Values estimated by a neural network for possibly hypothetical materials

Formula & Symmetry & System & Functional & Vacuum work function [eV] \\
\hline
TiMn₁₂Ge₁₆Mo₁₀W & #147 & (101̄0)-oriented surface & ML-r2SCAN meta-GGA & 4.60 \\
WTiN₃ & #44 & (0 0 1)-oriented surface & ML-r2SCAN meta-GGA & 5.04 \\
Sc₄O & #64 & (1 1 0)-oriented surface & ML-DFT (PBEsol) & 3.41 \\
rhombohedral trinickel disulphide & - & (101̄1)-oriented surface & ML-r2SCAN+rVV10 & 4.78 \\
IrRhCoNb & #47 & (1 0 0)-oriented surface & ML-r2SCAN meta-GGA & 4.70 \\
GaAu₈Cr & #38 & (0 1 0)-oriented surface & ML-r2SCAN meta-GGA & 4.89 \\
VMnMgS₄ & #44 & (0 0 1)-oriented surface & ML-r2SCAN+D4 & 5.55 \\
NaZnBi & Pnma & (013) surface & ML-r2SCAN+rVV10 & 3.60 \\
Au₄BiZrLi & #189 & (101̄0)-oriented surface & ML-r2SCAN meta-GGA & 4.20 \\
SiCuAl₂ & #123 & (1 0 3)-oriented surface & ML-r2SCAN meta-GGA & 4.30 \\
Tb2Hf12Hg8Ge3Au6 & R3m & (11-20) surface & ML-r2SCAN meta-GGA & 4.13 \\
Zn₃Cu₂Ni₆B₃W₃ & #160 & (101̄7)-oriented surface & ML-r2SCAN meta-GGA & 4.76 \\
AuRuZrTa & #216 & (1 1 1)-oriented surface & ML-r2SCAN meta-GGA & 3.97 \\
LaCuZnIn & F-43m & (210) surface & ML-r2SCAN meta-GGA & 3.38 \\
Mo₃Nb₂ & #139 & (1 0 5)-oriented surface & ML-DFT-LDA & 4.71 \\
BeRe₄MoSi₂ & #21 & (1 1 0)-oriented surface & ML-r2SCAN meta-GGA & 4.77 \\